Estimates for ideal, clean interfaces

Pt5Se4(001)/hexagonal La(0001) | estimated r2SCAN+rVV10 | work of separation: 2.74 J/m²
NaTaO3(120) (orthorhombic perovskite type)–Ru(0001) interface | estimated r2SCAN+rVV10 (remark: this method failed a lab check: a work of adhesion's change between two substrates) | work of separation: 1.16 J/m²
SrPd2(100)/SrGa4(101) | estimated r2SCAN+rVV10 | work of separation: 2.44 J/m²
R-3m PdCoO2(01-15) on Fm-3m Rb2TeCl6(100) | estimated r2SCAN+rVV10 (remark: this method failed a lab check: work of separation) | work of separation: 0.59 J/m²
ZnO(11−20) (wurtzite type)–CuAu(101) interface | estimated r2SCAN+rVV10 (remark: this method failed a lab check: a work of adhesion's change between two substrates) | work of separation: 1.17 J/m²
HfN(100)/NbP(101) | estimated r2SCAN+rVV10 | work of separation: 2.81 J/m²
LaH2(111)/BaH2(001) | estimated r2SCAN+rVV10 (remark: this method failed a lab check: work of separation) | work of separation: 0.95 J/m²
R32 Ni3Se2(10-11) on P63/mmc Zr(10-11) | estimated r2SCAN+rVV10 | work of separation: 3.21 J/m²
P42/nmc HfO2(100) on Fm-3m SrF2(110) | estimated r2SCAN+rVV10 | work of separation: 1.17 J/m²
Mo2N(100)/HfTe3(001) | estimated r2SCAN+rVV10 | work of separation: 1.41 J/m²
P-6m2 ZrTe(10-10) on Pnma Sr2Sn(001) | estimated r2SCAN+rVV10 (remark: this method failed a lab check: work of separation) | work of separation: 0.84 J/m²
Fdd2 PtF4(100) on P3121 AlPO4(0001) | estimated r2SCAN+rVV10 | work of separation: 1.15 J/m²
I41/amd Sn(100) on I-42d CuAlSe2(101) | estimated r2SCAN+rVV10 (remark: this method failed a lab check: work of separation) | work of separation: 0.6 J/m²
Mo2N(101) (anti-anatase type)–CuZn(110) interface | estimated r2SCAN+rVV10 (remark: this method has passed no lab check, and failed one on pairs that react) | work of separation: 2.69 J/m²
Nb2GaC(10-10)/Zn(10-10) | estimated r2SCAN+rVV10 | work of separation: 2.05 J/m²
BiTaO4(100)/ZnO(11-20) | estimated r2SCAN+rVV10 | work of separation: 1.51 J/m²